Estimates, from a fitted model

Columns: ML-estimated volume per atom [Å³]; ML-estimated Debye temperature θ_D [K]; ML-estimated thermal conductivity [W/(m K)]
Ho₄InCo₂Ge₄, 19.52 299 2.50
EuC₆S₁₀, 22.1 193 2.02
Sn₂SbS₁.₉₂Se₀.₀₈I₃, 32.9 147 0.54
Sn₂LaReO₆, 15.65 291 3.05
Mg₁₀Al₂ClF₂₅, 11.43 585 5.4
PrB3C15N9F15, 15.00 220 2.32
Al2H2HfO6, 9.10 608 3.52
K3NiC4N4O2, 18.61 253 1.76
Sr₅Al₃F₁₉, 13.35 395 2.26
FeSe2BrO5, 16.26 247 2.71
Sm3HfAg3Te8, 29.1 184 0.56
NaCs₂BV₂O₈, 16.60 288 1.36
Cs₂MnW₃O₁₁, 15.76 259 1.46
CsCa₂Cl₅, 31.8 207 1.15
Mg6Co16P7, 12.08 443 4.78
Li₆Eu₅Si₉, 20.3 318 2.34
Ni₂₄Te₇₆, 24.4 209 16.8
Cs6Fe24CuS26Br, 21.6 238 1.55
Ba2Cu2Sb2O, 24.6 227 1.44
RbIr₀.₀₁H₀.₉₉, 27.8 177 2.43
ZrTe2Se5.6O2.4, 24.7 176 0.93
Rb2IrC4N4, 20.5 190 2.05
CuScTiSe₄, 21.2 259 1.11
CsLi₃GeO₄, 13.22 389 1.67